Neural-network predictions (not simulated directly).

ML-r2SCAN meta-GGA gives CsKGe2Cl6 (Pa-3, cubic) a bulk modulus of 11 GPa.
ML-r²SCAN+rVV10 gives amorphous germanium-arsenic-selenium (40 at.% Ge, 9 at.% As and 51 at.% Se) (remark: a learned potential made the glass) a Young's modulus of 26 GPa.
ML-r2SCAN meta-GGA gives amorphous Si27.4Y4.7Ta4O47.9N16 (remark: a learned potential made the glass) a predicted gap with tail states of 3.0 eV.
ML-r²SCAN with HSE06 band edges gives the interface between LaRu2 and 6H-SiC(0001) (remark: this method failed a lab check) an electron barrier of 0.9 eV.
ML-r2SCAN meta-GGA gives the (100) surface of BaPoO3 (Pna21) a surface energy of 0.5 J/m2.
ML-r²SCAN with HSE06 band edges predicts that the interface between ScGa3 and AlN(10-10) (remark: this method failed a lab check) has an electron barrier of 2.3 eV.
ML-r2SCAN meta-GGA gives the Zr2N(0001) surface (R-3m, rhombohedral) a surface energy of 1.9 J/m2.
ML-r2SCAN meta-GGA gives the Re4IrN(10-1) surface (Pc, monoclinic) a surface energy of 3.1 J/m2.
ML-r²SCAN+rVV10 gives BaSrPb8O10 (C2, monoclinic) (temperature: 300) a mean lattice thermal conductivity with one isotope of each element at 300 K by the Boltzmann equation in r2SCAN of 1.4 W/(m K).
ML-r²SCAN+rVV10 with HSE06 band edges predicts that ML h-BN supported on IrO2(110) (remark: this method failed a lab check) has an electron barrier of 4.0 eV.
ML-HSE06 hybrid DFT gives the MnHgS3(101) surface (Pnma, orthorhombic) (from the bulk band edges) an ionization energy of 5.9 eV.
ML-HSEsol predicts that Cu2B2Se3Ge (Pmn2_1, orthorhombic) has an electronic permittivity of 9.